# Values estimated by a neural network for possibly hypothetical materials (not first-principles results)

| Compound | Space group | Theory | Total (electronic + ionic) dielectric constant |
|---|---|---|---|
| ScGa2AlO6 | C2/c | ML-r²SCAN | 11.6 |
| Ba4Sr3TaTlO11 | Cm | ML-r²SCAN | 23.5 |
| RhLaS | P2_13 | ML-r²SCAN | 28.7 |
| AsI3 (arsenous iodide) | R-3 | ML-r2SCAN and r2SCAN+rVV10 | 15.3 |
| Ni4Ta2O9 | P-3c1 | ML-r2SCAN+U, with HSE06's ε∞ | 13.1 |
| BaWO4 | I41/a | ML-HSE06 | 8.9 |
| K4SrMnOs2O8 | C2/c | ML-r2SCAN+U, with HSE06's ε∞ | 10.5 |
| Zn16Si7CO40 | Cm | ML-r²SCAN | 6.46 |